# Machine-learning estimates for real and hypothetical materials (not first-principles results)

When SnLa₄PbS₈ [I4̄] is calculated with ML-r2SCAN, the mean sound speed is 2.49 km/s.
When Cu2AsSe3 [Cmc21] is calculated with ML-r2SCAN, the mean sound speed is 1.75 km/s.
We ran ML-r2SCAN on Cr₃In₂RhLa₃ [P6̄2m] and found that its mean sound speed is 2.23 km/s.
When Mo3RuAg2 [P4/mmm] is calculated with ML-r2SCAN, the mean sound speed is 3.02 km/s.
We ran ML-r2SCAN on Ga₂Pt₃S₂ [R3̄m] and found that its mean sound speed is 1.95 km/s.
When TiSi15C16 [P3m1] is calculated with ML-r2SCAN, the mean sound speed is 7.23 km/s.
When NiF₄ (nickel tetrafluoride) [C2/c] is calculated with ML-r²SCAN+U+rVV10, the mean sound speed is 2.37 km/s.
We ran ML-r2SCAN on Y2Zr4P2Pt9 [P4/mcc] and found that its mean sound speed is 2.61 km/s.
We ran ML-r2SCAN on La₈MnBPdRh [C2/c] and found that its mean sound speed is 1.61 km/s.
When Ga₂Pd₇ [P3̄1m] is calculated with ML-r2SCAN, the mean sound speed is 2.28 km/s.
When GaNi₃Rh₂ [P3̄m1] is calculated with ML-r2SCAN, the mean sound speed is 3.25 km/s.
When Ta₄CrTb [Pbam] is calculated with ML-r2SCAN, the mean sound speed is 2.20 km/s.
We ran ML-r2SCAN on Pd₃K₂P₄O₁₂F₄ [P1̄] and found that its mean sound speed is 2.28 km/s.
When La₇GeBi₂C₂ [I4/mmm] is calculated with ML-r²SCAN+rVV10, the mean sound speed is 2.37 km/s.
We ran ML-r2SCAN on CaAg₂SiSeS₃ [Cm] and found that its mean sound speed is 2.21 km/s.
When GaTi₂Si [Amm2] is calculated with ML-r2SCAN, the mean sound speed is 4.52 km/s.
When Al₂PdIrTi₂Mn₂ [P4̄m2] is calculated with ML-r2SCAN, the mean sound speed is 3.48 km/s.
We ran ML-r²SCAN+U on ScNi₂SbO₆ [R3] and found that its mean sound speed is 4.45 km/s.
We ran ML-r2SCAN on Sn₃Rh₂Ca₂ [C2/m] and found that its mean sound speed is 2.68 km/s.
We ran ML-r2SCAN on FeAg₂BaSeTe₃ [P1] and found that its mean sound speed is 1.55 km/s.
When Tl₃Y₄Sb₃Te₅ [P4̄2₁m] is calculated with ML-r²SCAN+rVV10, the mean sound speed is 2.19 km/s.
We ran ML-r2SCAN on Mg₂Sr₆Sb [Fm3̄m] and found that its mean sound speed is 1.97 km/s.
When Al₆Mn₆Ag [P1] is calculated with ML-r2SCAN, the mean sound speed is 3.84 km/s.
When Hf8Sc6In10Sb3Ir19 [Pm] is calculated with ML-r2SCAN, the mean sound speed is 2.60 km/s.
We ran ML-r2SCAN on Sr2RhMg8 [P4/mmm] and found that its mean sound speed is 2.96 km/s.
We ran ML-r2SCAN on Dy3NiAlS7 [P63] and found that its mean sound speed is 2.97 km/s.
We ran ML-r2SCAN on ZrPd4Zn2Ge [P4/mmm] and found that its mean sound speed is 1.98 km/s.
When Y3Mn2C6 [P63/m] is calculated with ML-r2SCAN, the mean sound speed is 3.90 km/s.
When Rb3La2IrO6 [P21] is calculated with ML-r²SCAN+U, the mean sound speed is 2.40 km/s.
When La2Ni3PdAl4 [P-4m2] is calculated with ML-r2SCAN, the mean sound speed is 1.96 km/s.
When TiRbCsO₃ [C2/c] is calculated with ML-r2SCAN, the mean sound speed is 2.23 km/s.
When Sn₂Ga₆HfRa₃Se₁₂O₆ [P1̄] is calculated with ML-r2SCAN, the mean sound speed is 2.08 km/s.